Eu3Si6O9N4 in No. 143
functional: ML-r2SCAN
low-frequency dielectric constant: 10.1